P2C6N3F11 (R3c) by ML-r2SCAN+rVV10 shifted to the HSE06 gap → η_max of an ideal 0.5 μm thick solar cell (direct transitions only) 0.0 %
Cs2CuAuBr6 (I4/mmm) by ML-r2SCAN+rVV10 shifted to the HSE06 gap → η_max of an ideal 0.5 μm thick solar cell (direct transitions only) 23.5 %
RaCa3S4 (P4/mmm) by ML-r2SCAN shifted to the HSE06 gap → η_max of an ideal 0.5 μm thick solar cell (direct transitions only) 1.3 %
Ca3Ce2ZrN6 (P21/m) by ML-r2SCAN shifted to the HSE06 gap → η_max of an ideal 0.5 μm thick solar cell (direct transitions only) 18.8 %
Nb4Pt5Sn5 (I-4) by ML-r2SCAN shifted to the HSE06 gap → η_max of an ideal 0.5 μm thick solar cell (direct transitions only) 21.3 %
ordered FrCdSb0.5As0.5 (P3m1) by ML-r2SCAN+rVV10 shifted to the HSE06 gap → η_max of an ideal 0.5 μm thick solar cell (direct transitions only) 8.0 %
LuP5O14 (P21/c) by ML-r2SCAN shifted to the HSE06 gap → η_max of an ideal 0.5 μm thick solar cell (direct transitions only) 0.0 %
Pr(SH)2Cl (P21/m) by ML-r2SCAN shifted to the HSE06 gap → η_max of an ideal 0.5 μm thick solar cell (direct transitions only) 0.2 %
ZnMgTi2O6 (Pmc21) by ML-r2SCAN shifted to the HSE06 gap → η_max of an ideal 0.5 μm thick solar cell (direct transitions only) 0.0 %
Gd2Mo2O7 (I41/a) by ML-r2SCAN+U shifted to the HSE06 gap → η_max of an ideal 0.5 μm thick solar cell (direct transitions only) 18.6 %
Er2O2(GeN2) (P-3m1) by ML-r2SCAN shifted to the HSE06 gap → η_max of an ideal 0.5 μm thick solar cell (direct transitions only) 0.0 %
RbKCaH4 (I4mm) by ML-r2SCAN shifted to the HSE06 gap → η_max of an ideal 0.5 μm thick solar cell (direct transitions only) 0.0 %
SrAl2ThO6 (P4/nbm) by ML-r2SCAN shifted to the HSE06 gap → η_max of an ideal 0.5 μm thick solar cell (direct transitions only) 0.0 %
C18H20CuN4O6 (P-1) by ML-r2SCAN+rVV10 shifted to the HSE06 gap → η_max of an ideal 0.5 μm thick solar cell (direct transitions only) 0.2 %
CaPtIrO6 (P312) by ML-r2SCAN shifted to the HSE06 gap → η_max of an ideal 0.5 μm thick solar cell (direct transitions only) 27.4 %
CsZr2Ga2F11 (P21/c) by ML-r2SCAN shifted to the HSE06 gap → η_max of an ideal 0.5 μm thick solar cell (direct transitions only) 0.2 %
La2Si4CN6 (Pnma) by ML-r2SCAN shifted to the HSE06 gap → η_max of an ideal 0.5 μm thick solar cell (direct transitions only) 0.7 %
KHgBr2Cl (P21/m) by ML-r2SCAN+rVV10 shifted to the HSE06 gap → η_max of an ideal 0.5 μm thick solar cell (direct transitions only) 0.8 %
Rb3GaSb2 (Ibam) by ML-r2SCAN+rVV10 shifted to the HSE06 gap → η_max of an ideal 0.5 μm thick solar cell (direct transitions only) 26.1 %
CsNa2Lu7O12 (C2/m) by ML-r2SCAN shifted to the HSE06 gap → η_max of an ideal 0.5 μm thick solar cell (direct transitions only) 0.0 %
NaKGeF6 (Pnma) by ML-r2SCAN shifted to the HSE06 gap → η_max of an ideal 0.5 μm thick solar cell (direct transitions only) 0.0 %
K6H4S (Cmcm) by ML-r2SCAN shifted to the HSE06 gap → η_max of an ideal 0.5 μm thick solar cell (direct transitions only) 0.2 %
Cs8Bi2S (Immm) by ML-r2SCAN+rVV10 shifted to the HSE06 gap → η_max of an ideal 0.5 μm thick solar cell (direct transitions only) 19.4 %
P2H2O4 (P21/c) by ML-r2SCAN+rVV10 shifted to the HSE06 gap → η_max of an ideal 0.5 μm thick solar cell (direct transitions only) 0.0 %